Estimated by a model fitted to DFT

Within ML-r²SCAN+rVV10, P63/mmc CrSb(10-10) on P63/mmc Cr2AlC(10-10) is found to have a work of separation per unit area of 1.32 J m⁻².
Al3Sc (111)/orthorhombic perovskite-structured CaZrO3 (001) was studied in ML-r²SCAN+rVV10 (remark: this method failed a lab check: a work of adhesion's change between two substrates), where its interface separation energy equals 1.29 J m⁻².
Within ML-r²SCAN+rVV10, NaCl-type ThP (100)/cubic LaSb (100) is found to have a work of separation per unit area of 0.93 J m⁻².
Within ML-r²SCAN+rVV10, B2 PrHg (110)/cubic ZrB12 (100) is found to have a work of separation per unit area of 2.85 J m⁻².
Within ML-r²SCAN+rVV10, C11b TaNi2 (001)/rhombohedral GeSb2Te4 (0001) (remark: this method failed a lab check: work of separation) is found to have a work of separation per unit area of 1.84 J m⁻².
Within ML-r²SCAN+rVV10, R-3m MgCN2(01-12) on Fd-3m C(111) is found to have a work of separation per unit area of 1.99 J m⁻².
Within ML-r²SCAN+rVV10, Ni (001)/rock salt-structured HfN (110) (remark: this method has passed no lab check, and failed one on pairs that react) is found to have an interface separation energy of 4.02 J m⁻².
body-centered cubic Li (110)/cubic Laves phase PrMg2 (100) was studied in ML-r²SCAN+rVV10, where its work of separation per unit area equals 1.3 J m⁻².